Machine-learning estimates, not calculations

Cmcm Nb₂B₃(010)/Pm3̄m CsBr(110) interface by ML-r2SCAN+rVV10 (remark: this method failed a lab check: work of separation) -> separation work 0.54 J m-2
P6̄m2 NbN(101̄1)/Fd3̄m SrPd₂(110) interface by ML-r2SCAN+rVV10 -> separation work 2.89 J m-2
Cmcm YSi(111)/Fd3̄m ZnAl₂O₄(110) interface by ML-r2SCAN+rVV10 (remark: this method failed a lab check: work of separation) -> separation work 1.67 J m-2
Fm-3m CdO(100) on P2/c GdTaO4(001) by ML-r2SCAN+rVV10 -> separation work 1.06 J m-2
P6/mmm SrAg₅(0001)/P4/mcc NbTe₄(100) interface by ML-r2SCAN+rVV10 -> separation work 1.23 J m-2
Pm3̄m HoMg(100)/Pm3̄m ScAl₃(100) interface by ML-r2SCAN+rVV10 -> separation work 2.49 J m-2
Pm3̄m TbZn(110)/R3̄c InF₃(011̄2) interface by ML-r2SCAN+rVV10 (remark: this method failed a lab check: work of separation) -> separation work 3 J m-2
Fm3̄m Ag(100)/P3̄m1 CaZn₂P₂(0001) interface by ML-r2SCAN+rVV10 (remark: this method failed a lab check: work of separation) -> separation work 1.25 J m-2
I4̄2d CuPN₂(110)/P2₁/c Ba₂TiO₄(001) interface by ML-r2SCAN+rVV10 -> separation work 1.37 J m-2
Pm-3m Ti3InN(111) on Fm-3m Na2S(111) by ML-r2SCAN+rVV10 (remark: this method failed a lab check: work of separation) -> separation work 0.59 J m-2
Pm3̄m Cu₃Au(111)/Fm3̄m InTe(111) interface by ML-r2SCAN+rVV10 -> separation work 1.51 J m-2
Rh(111) on Ti-ended Ti2GaC(0001) (211 MAX structure) by ML-r2SCAN+rVV10 (remark: this method has passed no lab check, and failed one on pairs that react) -> ideal work of separation (W_sep) 6.03 J m-2